# Properties predicted by machine learning (not first-principles results)

[ML-HSE06 with spin–orbit coupling] In0.1875Al0.8125As/Al0.625Ga0.375As interface, strained to Si0.25Ge0.75 (110) (remark: this method failed a lab check): CBO (Al0.625Ga0.375As relative to In0.1875Al0.8125As) = 0.20 eV
[ML-HSE06 with spin–orbit coupling] In0.4375Al0.125Ga0.4375P/In0.125Al0.875P interface, strained to Al0.4375Ga0.5625P (001) (remark: this method failed a lab check): CBO (In0.125Al0.875P relative to In0.4375Al0.125Ga0.4375P) = -0.36 eV